Output of a DFT surrogate (not first-principles results)

bilayer TaFeTe₃ | ML-r²SCAN+rVV10 (remark: this method failed a lab check) | ideal work of separation: 0.334 J/m2